Neural-network predictions for possibly hypothetical materials (not simulated directly)

Al3Sc(111) bonded to Sr-terminated SrHfO3(010) (orthorhombic perovskite type) by ML-r2SCAN+rVV10 with HSE06 band edges → electron barrier 1.60 eV
CdTi/a-Al2O3 interface by ML-r²SCAN (remark: a learned potential made the glass) → unrelaxed work of separation 1.21 J/m²
B4 Na2 Ta1 (Immm), neutral vacant Na site, Na-rich by ML-r²SCAN → formation energy 0.60 eV
Cr(110) bonded to MoB2(10−14) (rhombohedral MoB2 type) by ML-r2SCAN+rVV10 (remark: this method failed a lab check) → work of separation 4.17 J/m²
Bi1 In1 Te3 (Ama2) by ML-HSE06 → electronic permittivity 11.8
Sr2MgReO6 (I4/m), (001) surface by ML-r2SCAN+rVV10 → work function 2.27 eV
Bi3 Ca4 Sb1 Sc4 (P4/nmm) by ML-r²SCAN → formation energy -0.88 eV/atom
4H-SiC(0001) with a Li overlayer by ML-r2SCAN with HSE06 band edges (remark: this method failed a lab check) → electron barrier 1.16 eV
W(110) on NaCl(001) (rock salt structure) by ML-r2SCAN+rVV10 with HSE06 band edges → electron barrier 2.62 eV
Zn3MoO6 (P3) by ML-r²SCAN → hole mass 2.78 m_e
Ca2 Pt1 Si3 (Fmmm) by ML-r²SCAN → formation energy -0.83 eV/atom
Ac2 Ag1 Ge4 Pt3 (P-4m2) by ML-r²SCAN → shear modulus 42.9 GPa
Ge3 La1 Mo24 Si1 Zr3 (P-42m) by ML-r²SCAN → bulk modulus 216 GPa
non-crystalline Si23Sb24Se53 by ML-r2SCAN+D3 (remark: a learned potential made the glass) → formation energy -0.23 eV/atom
non-crystalline Ag11Se80Te9 by ML-r2SCAN+rVV10 (remark: a learned potential made the glass) → density 5.07 g/cm³
As1 C1 Li1 S1 (Pnma) by ML-r²SCAN (remark: without LO-TO splitting) → highest zone-center phonon 1498 cm-1
Ge2Sb2S5 (C2221) by ML-r2SCAN+rVV10 → estimated band gap 0.64 eV
amorphous Sn59Ga26Zn15 oxide by ML-r²SCAN (remark: a learned potential made the glass) → static dielectric constant 14.0
GaN–a-Si0.8Al0.2O1.63N0.18 interface by ML-r2SCAN with hybrid band edges (remark: a learned potential made the glass; this method failed a lab check) → electron barrier 3.79 eV
non-crystalline 48.8SiO2–22Al2O3–29.3ZrO2 (mol%) by ML-r2SCAN+rVV10 (remark: a learned potential made the glass) → Young's modulus 98 GPa
pyrochlore Y2Ir2O7, (111)-oriented surface by an ML model of the study of adsorption in HSE06+D4 (starting from r2SCAN's structures) → adsorption energy of CH3 by HSE06+D4 -0.52 eV
Si3N4 (P31c), P on Si's site by ML-r2SCAN with HSE06 band edges (remark: further charges may be stable) → transition level above valence band (+1/0) 4.37 eV
amorphous In45Al32Ga23 oxide by ML-r²SCAN (remark: a learned potential made the glass) → static dielectric constant 12.5
β-ThCl4, Ho substitutional on Th by ML-r2SCAN+rVV10 with HSE06 band edges (remark: further charges may be stable; 4f levels left out) → transition level above valence band (0/-1) 1.18 eV